# Machine-learning estimates for known or invented materials

With ML-r2SCAN, we obtain for Sn6Ge5P2N5 [P63/mcm] a B0 of 54 GPa.
Calculations on Ca3YZnGeN [Amm2, No. 38] with ML-r2SCAN+rVV10 yield a Drude plasma energy ħΩ_p of 2.06 eV.
Calculations on PbTiO3/Ba0.5Pb0.5TiO3 on PbSnO3(001) with an ML model of a dielectric-dependent hybrid + spin-orbit coupling (remark: this method failed a lab check) yield a conduction band lineup (Ba0.5Pb0.5TiO3 measured from PbTiO3) of -0.09 eV.
With ML-r2SCAN+rVV10, we obtain for Ti-terminated PbTiO3(100) covered by In(101) (remark: this method failed a lab check) a work of separation of 0.69 J/m².
Calculations on a VH2(110)/SrY2O4(101) junction, lattice match 2 with ML-r2SCAN+rVV10 (remark: this method failed a lab check) yield a work of separation of 1.36 J/m².
Calculations on the (112) surface of La12CN [I41/amd] with ML-LDA yield a work function φ of 2.95 eV.
Calculations on a W5Si3(100) contact to ZnWO4(010) with ML-r2SCAN+rVV10 with HSE06 band edges (remark: this method failed a lab check) yield an electron Schottky barrier of 0.38 eV.
Calculations on Hg0.0625Zn0.6875Cd0.25Se/In0.3125Ga0.6875P on GaAs(001) with ML-HSE06 + spin-orbit coupling (remark: this method failed a lab check) yield a valence band lineup (Hg0.0625Zn0.6875Cd0.25Se measured from In0.3125Ga0.6875P) of -0.27 eV.
With ML-r2SCAN, we obtain for Be5SeO4(001) [I-4m2, No. 119] a surface energy of 1.22 J/m².
Calculations on a scandium vacancy in Ba6SrSn(ScO3)6 [R-3, No. 148] (at the allowed chemical potentials that minimize its formation energy) with ML-r2SCAN with HSE06 band edges (remark: further charges may be stable) yield a formation energy (EF = Eg/2) of 0.66 eV.
Calculations on La6RhAl5 [Cmmm, No. 65] with ML-r2SCAN yield a B0 of 55 GPa.
With ML-r2SCAN+U, we obtain for CuNpO4 [P3121] a G-modulus of 33.1 GPa.
With ML-r2SCAN+rVV10 with HSE06 band edges, we obtain for Pm-3m VIr3(111) on Fm-3m HfO2(111) (remark: this method failed a lab check) an electron Schottky barrier of 2.27 eV.
With ML-PBEsol + spin-orbit coupling, we obtain for Ta3Sb [I4/mcm, No. 140] an electrical resistivity at 300 K of 113 μΩ-cm.
With ML-r2SCAN, we obtain for a-Nb-Mg-O-N (cation ratio Nb:Mg = 84:16, N/(N+O) = 0.13) (remark: a learned potential made the glass) a static dielectric constant of 24.5.
Calculations on phosphorus diffusing interstitially in NbP2 (niobium diphosphide) [P6422, No. 181] (path: the easiest) with ML-r2SCAN on a learned potential's paths yield an activation barrier for hopping of 0.57 eV.
Calculations on RbPt15S2 [P-3, No. 147] with ML-r2SCAN yield a B0 of 116 GPa.
Calculations on CoIn [P6/mmm, No. 191] with ML-r2SCAN yield a Drude plasma energy ħΩ_p of 3.54 eV.
Calculations on interstitial H in Zn2Ga3AlO8 [R-3m] with an ML model of the study of a defect (r2SCAN, against HSE06's band edges) (remark: further charges may be stable) yield a defect formation energy E_f (EF at midgap, most favorable chemical potentials) of 0.85 eV.
Calculations on LuRu2Te(210) [Fm-3m, No. 225] with ML-r2SCAN yield a work function φ of 3.63 eV.
Calculations on Co3(AsO4)2·8H2O [C2/m, No. 12] with ML-HSE06 yield a predicted band gap Eg of 4.26 eV.
Calculations on ZnSnCl4 [P-1, No. 2] with ML-r2SCAN yield a B0 of 12.0 GPa.
With ML-r2SCAN+U, we obtain for Ge15O16 [I4/mmm, No. 139] a B0 of 48.1 GPa.
Calculations on PbZr0.5Ti0.5O3/SrZrO3 on NdScO3(001) with an ML model of a dielectric-dependent hybrid + spin-orbit coupling (remark: this method failed a lab check) yield a valence band lineup (PbZr0.5Ti0.5O3 measured from SrZrO3) of 1.40 eV.